Surrogate-model predictions

crystal; functional; remark; interfacial work of separation [J m⁻²]
film of Os(0001) on Mo-terminated Mo₃Si(001) (A15 structure); ML-predicted r2SCAN+rVV10; this method has passed no lab check, and failed one on pairs that react; 4.4
Ag₂GeO₃(011) on a ZnF₂(100) substrate; ML-predicted r2SCAN+rVV10; -; 0.9
Ti₅Al₂C₃(0001) on a WP₂(010) substrate; ML-predicted r2SCAN+rVV10; -; 3.6
P-3m1 MgBr2(0001) on P63/mmc MoS2(0001); ML-predicted r2SCAN+rVV10; -; 0.2
ScSb(100) on an Al₅C₃N(0001) substrate; ML-predicted r2SCAN+rVV10; this method failed a lab check: work of separation; 0.7
Pm-3m TiRe(100) on Pm-3m LaPb3(100); ML-predicted r2SCAN+rVV10; -; 2.8
LiBr(100) on a SiO₂(001) [P4₁2₁2] substrate; ML-predicted r2SCAN+rVV10; -; 1.1
ThS₂(001) on a monoclinic ZrO₂(110) substrate; ML-predicted r2SCAN+rVV10; -; 1.3
P63/mmc WS2(0001) on Pnma AlO2H(100); ML-predicted r2SCAN+rVV10; -; 0.2
CoGe(100) on a Ni₃Se₂(101̄1) substrate; ML-predicted r2SCAN+rVV10; -; 1.5
TiW(100) [bcc (100)] on a SrO₂(001) substrate; ML-predicted r2SCAN+rVV10; this method failed a lab check: work of separation; 6.8
Pt(110) on an Y₂C₃(110) substrate; ML-predicted r2SCAN+rVV10; -; 4.6